Machine-learning estimates, not calculations

compound & method & remark & work of separation [J/m²] \\
\hline
AuSn$_{4}$ (010) on top of rhombohedral MoS$_{2}$ (0001) & ML-r²SCAN+rVV10 & this method failed a lab check: work of separation & 0.34 \\
TiIr$_{3}$ (100) on top of Cu$_{2}$ZnSnS$_{4}$ (100) & ML-r²SCAN+rVV10 & this method failed a lab check: work of separation & 3.18 \\